Output of a DFT surrogate for real and hypothetical materials (not simulated directly)

[ML-r2SCAN+rVV10 with HSE06 band edges] I41/a ZrGeO4(112) on Pnma Sr3SiO(010): valence offset (film less substrate) = -4.4 eV
[ML-r2SCAN+rVV10 with HSE06 band edges] film of RbLuSe2 (10-14) (R-3m) on InPS4 (100) (I-4): valence offset (film less substrate) = 2.0 eV
[ML-r2SCAN+rVV10 with HSE06 band edges] I-42m Cu2CdGeSe4(001) on P21/c TaON(100): valence offset (film less substrate) = 2.4 eV
[ML-r2SCAN+rVV10 with HSE06 band edges] Fd-3m Si(111) on P63mc ZnO(11-20): valence offset (film less substrate) = 2.1 eV
[ML-r2SCAN+rVV10 with HSE06 band edges] film of SiC2N4 (111) (Pn-3m) on La3TaO7 (110) (Cmcm), fit 3: valence offset (film less substrate) = -0.2 eV
[ML-r2SCAN+rVV10 with HSE06 band edges] film of BaZnF4 (010) (Cmc2_1) on RhF3 (01-12) (R-3c): valence offset (film less substrate) = -1.3 eV
[ML-r2SCAN+rVV10 with HSE06 band edges] film of NaMgF3 (001) (Pnma) on FeSe2 (001) (Pnnm): valence offset (film less substrate) = -5.7 eV
[ML-r2SCAN+rVV10 with HSE06 band edges] Fm-3m NaF(100) on P21/c NdS2(100) (remark: 4f levels left out): valence offset (film less substrate) = -4.1 eV
[ML-r2SCAN+rVV10 with HSE06 band edges] R-3 NaBiO3(0001) on F-43m GaAs(110): valence offset (film less substrate) = -2.1 eV
[ML-r2SCAN+rVV10 with HSE06 band edges] film of HfO2 (001) (P4_2/nmc) on BaCu2O2 (001) (I4_1/amd): valence offset (film less substrate) = -3.2 eV
[ML-r2SCAN+rVV10 with HSE06 band edges] film of InSe (0001) (R3m) on Te2SO7 (110) (Pmn2_1): valence offset (film less substrate) = 2.4 eV
[ML-r2SCAN+rVV10 with HSE06 band edges] film of XeF2 (101) (I4/mmm) on Ge (110) (Fd-3m): valence offset (film less substrate) = -2.3 eV
[ML-r2SCAN+rVV10 with HSE06 band edges] film of PtP2 (110) (Pa-3) on CdS (110) (F-43m): valence offset (film less substrate) = 1.0 eV
[ML-r2SCAN+rVV10 with HSE06 band edges] film of BaO (100) (Fm-3m) on La2Hf2O7 (110) (Fd-3m): valence offset (film less substrate) = 1.4 eV
[ML-r2SCAN+rVV10 with HSE06 band edges] film of SnF4 (001) (I4/mmm) on TiCoSb (110) (F-43m): valence offset (film less substrate) = -5.0 eV
[ML-r2SCAN+rVV10 with HSE06 band edges] film of PtP2 (110) (Pa-3) on Rb2O (111) (Fm-3m): valence offset (film less substrate) = -0.3 eV
[ML-r2SCAN+rVV10 with HSE06 band edges] R-3m NaHoS2(10-14) on Fm-3m PbF2(110) (remark: 4f levels left out): valence offset (film less substrate) = 2.4 eV
[ML-r2SCAN+rVV10 with HSE06 band edges] film of Ba3P4 (110) (Fdd2) on Al2O3 (100) (C2/m): valence offset (film less substrate) = 4.1 eV
[ML-r2SCAN+rVV10 with HSE06 band edges] Fm-3m NaCl(100) on P21/c Ba2TiO4(010): valence offset (film less substrate) = -1.2 eV
[ML-r2SCAN+rVV10 with HSE06 band edges] film of BaAgP (10-10) (P6_3/mmc) on GaAs (100) (F-43m): valence offset (film less substrate) = 0.4 eV
[ML-r2SCAN+rVV10 with HSE06 band edges] film of SnSb2Te4 (0001) (R-3m) on CaSc2O4 (001) (Pnma): valence offset (film less substrate) = 2.1 eV
[ML-r2SCAN+rVV10 with HSE06 band edges] film of Bi2MoO6 (110) (Pca2_1) on Ba2OTe (001) (P4/nmm): valence offset (film less substrate) = -2.0 eV
[ML-r2SCAN+rVV10 with HSE06 band edges] Cmcm AgCuS(110) on Pm-3m BaSnO3(110), fit 4: valence offset (film less substrate) = 2.5 eV
[ML-r2SCAN+rVV10 with HSE06 band edges] film of HfZrO4 (001) (P2_1) [ferroelectric hafnia (100)] on Hf2N2S (01-11) (P-3m1): valence offset (film less substrate) = -2.9 eV
[ML-r2SCAN+rVV10 with HSE06 band edges] Pnma SrY2O4(001) on Fd-3m Si(111): valence offset (film less substrate) = -3.5 eV
[ML-r2SCAN+rVV10 with HSE06 band edges] film of InSe (0001) (P-6m2) on C (110) (Fd-3m), fit 3: valence offset (film less substrate) = 1.1 eV
[ML-r2SCAN+rVV10 with HSE06 band edges] I4mm BaSrTi2O6(110) [perovskite (100)] on I4/mcm KN3(112): valence offset (film less substrate) = -0.3 eV
[ML-r2SCAN+rVV10 with HSE06 band edges] film of ScTaO4 (010) (P2/c) on PbTe (110) (Fm-3m), fit 2: valence offset (film less substrate) = -3.3 eV
[ML-r2SCAN+rVV10 with HSE06 band edges] film of Si3Ge (210) (P-4m2) [diamond structure (310)] on ScPtSb (100) (F-43m): valence offset (film less substrate) = -0.5 eV
[ML-r2SCAN+rVV10 with HSE06 band edges] P21/m ZrSe3(001) on P-6m2 GaSe(0001): valence offset (film less substrate) = -0.3 eV
[ML-r2SCAN+rVV10 with HSE06 band edges] R-3m NaRhO2(0001) on Fm-3m Rb2Se(110): valence offset (film less substrate) = 0.3 eV
[ML-r2SCAN+rVV10 with HSE06 band edges] film of Ca3AsN (110) (Pnma) on TiO2 (101) (P4_2/mnm): valence offset (film less substrate) = 3.0 eV